Surrogate-model predictions

Crystal & Symmetry & Case & Functional & Remark & Result \\
\hline
beta-Ga2O3 & - & interstitial Cu atom and Si on the O sublattice on neighbouring sites & ML-HSE06 & shallow levels aren't counted & transition level above valence band (+5/+3) 1.81 eV \\
2H-MoS2 & - & B on Mo's site next to P on S's site & ML-predicted HSE06 & shallow levels aren't counted & energy of the -2/-3 transition below the conduction band bottom 0.2 eV \\
baddeleyite-type HfO2 & - & N at a site normally held by O directly beside Fe on the Hf sublattice & ML-HSE06 & - & charge-conserving binding energy for Fe_Hf(-1) + N_O(+3) → Fe_Hf–N_O(+2) 2.08 eV \\
wurtzite AlN & P63mc & Mg occupying one Al site directly beside an extra Be atom between lattice sites & ML-predicted HSE06 & - & binding energy in the neutral charge state 3.48 eV \\
θ-Al2O3 & C2/m & complex of a Be_Al substitution and Ge at an Al site & surrogate HSE06 & shallow levels aren't counted & (0/-2) level measured from the valence band maximum 5.65 eV \\
tetragonal rutile SnO2 & - & Si_Sn-N_i pair & ML-HSE06 & shallow levels aren't counted & transition level above valence band (+3/+2) 0.65 eV \\
GaP & - & Bi_i [+1], zinc-blende & ML-predicted HSE06 & - & energy barrier for diffusion (excluding formation) 1.06 eV \\
monoclinic ZrO2 & - & single Te atom replacing O immediately neighbouring one O atom in an interstitial position & ML-estimated HSE06 & - & association energy for Te_O(+2) + O_i(0) → Te_O–O_i(+2) 2.17 eV \\
zinc-blende GaAs & - & B_Ga substitution paired with a S atom occupying an As site & estimated HSE06 & - & binding energy in the neutral charge state -0.27 eV \\
4H-SiC & - & Al on Si's site next to interstitial Fe & ML-estimated HSE06 & - & binding energy (positive if they attract) (Al_Si(-1) + Fe_i(+2) → Al_Si–Fe_i(+1)) 1.38 eV \\
C & Fd-3m & N-on-C substitution next to Ga substituting for C & surrogate HSE06 & - & binding energy associated with Ga_C(-1) + N_C(+1) → Ga_C–N_C(0) 3.02 eV \\
hexagonal BN & - & Si on the B sublattice directly beside the N_i defect & estimated HSE06 & - & reaction energy gain for Si_B(0) + N_i(-1) → Si_B–N_i(-1) 2.27 eV \\
InGaZnO4 & P2/m & B_In substitution paired with magnesium in place of one zinc atom, an ordered alloy & ML-HSE06 & - & binding energy with pair and constituents neutral 0.12 eV \\
Si2N2O & - & N-site S with an adjacent N vacancy [-2], orthorhombic & ML-estimated r2SCAN & - & kinetic barrier to long-range diffusion 4.62 eV \\
zinc-blende InP & - & interstitial C atom, q = -2 & surrogate HSE06 & - & migration barrier 1.35 eV \\
bixbyite Sc2O3 & - & O on the Sc sublattice adjacent to a single Cu interstitial & estimated HSE06 & shallow levels aren't counted & transition level below conduction band (0/-1) 1.99 eV \\
wurtzite GaN & - & interstitial Ga as a nearest neighbour of a single N interstitial & ML-estimated HSE06 & - & pair binding energy (Ga_i(+2) + N_i(0) → Ga_i–N_i(+2)) 2.69 eV \\
cubic CdTe & - & complex of manganese on the cadmium site and an iron atom at an interstitial site & ML-estimated HSE06 & shallow levels aren't counted & transition level for +2/+1 relative to the VBM 0.28 eV \\
2H-WSe2 & - & Cu_i defect as a nearest neighbour of Se at a site normally held by W & ML-predicted HSE06 & shallow levels aren't counted & transition level above valence band (0/-1) 0.95 eV \\
bixbyite In2O3 & - & Cu at an interstitial site immediately neighbouring Ca occupying one In site & ML-estimated HSE06 & shallow levels aren't counted & transition level above valence band (+1/0) 1.95 eV \\
wurtzite ZnO & - & Na on the Zn sublattice paired with the Ca-on-Zn substitution at nearest-neighbour distance & estimated HSE06 & - & binding energy (positive if they attract) (between neutral defects) 0.08 eV \\
silicon & - & complex of Ag substituting for Si and the Zn_Si substitutional defect at nearest-neighbour separation & surrogate HSE06 & - & charge-conserving binding energy for Ag_Si(0) + Zn_Si(0) → Ag_Si–Zn_Si(0) 1.8 eV \\
Hf0.5Zr0.5O2 in hafnia's polar orthorhombic form, with Hf and Zr in alternate (001) planes & - & Li on Zr's site next to a vacancy of Hf & estimated HSE06 & - & binding energy for E_F pinned at mid-gap -1.28 eV \\
rutile GeO2 & - & complex of F at an O site and a Mn_i interstitial & surrogate HSE06 & - & Fermi-level-dependent binding energy at the valence band's top -1.33 eV \\
low quartz (O$_{2}$Si) & - & vanadium interstitial complexed with a H interstitial & ML-estimated HSE06 & - & complex binding energy (E$_{F}$ at the VBM, energy cost of separating the pair) -1.65 eV \\
In0.5Ga0.5As, with In and Ga in alternate (001) planes (the real alloy is mostly random) & - & F_As–V_As pair with charge +3 & estimated r2SCAN & - & activation energy for migration 2.12 eV \\
hafnon, HfSiO4 & - & single Al atom replacing Si paired with a single C atom replacing Hf at nearest-neighbour distance & ML-estimated HSE06 & - & binding energy with the Fermi level at mid-gap 0.65 eV \\
Ge (germanium) & - & complex of a gallium substitutional and a vanadium substitutional & ML-predicted HSE & - & binding energy (positive if they attract) (Fermi level at the conduction band's bottom) -0.19 eV \\